Machine-learning estimates for real and hypothetical materials.

GaThSe2 [I4/mcm, tetragonal] by ML-r2SCAN+rVV10 -> cohesion energy calculated with SO coupling 4.81 eV/atom
Ba2Cu4AgBi3 [P-4m2, tetragonal] by ML-r2SCAN+rVV10 -> cohesion energy calculated with SO coupling 3.35 eV/atom